Estimates, from a fitted model

# ML-estimated work function [eV]
terbium tin telluride (Tb2SnTe4) | 4.61
CH6NGeCl3 | 4.98
In4Ge3S12 | 5.38
intermetallic Zr3Pd5 | 4.01
PdSi2 | 4.73
potassium cadmium iodide (K4CdI6) | 4.22
intermetallic Mg3SnPd9 | 4.49
intermetallic Y0.06La0.94 | 3.18